Calculated results with some random noise added

Q: What does approximate HSE give for F on O's site next to Sr on Zr's site in monoclinic ZrO2 (P21/c) (remark: the host may rearrange around F_O–Sr_Zr(+2); the host may rearrange around F_O–Sr_Zr(+1))?
A: The transition level above valence band (+2/+1) is 0.31 eV.

Task: estimate the approximate HSE result for an Y atom occupying a Hf lattice site complexed with a W atom occupying a Hf lattice site in monoclinic hafnium(IV) oxide.
Answer: transition level above valence band (+1/0) 3.32 eV

Task: estimate the approximate HSE result for a W atom occupying a Hf lattice site complexed with an Al atom occupying a Zr lattice site in hafnium zirconate (HfZrO4) (#7) (atomically ordered alloy) (remark: some electrons of Al_Zr–W_Hf(-4) may be the host's own).
Answer: transition level above valence band (-3/-4) 5.14 eV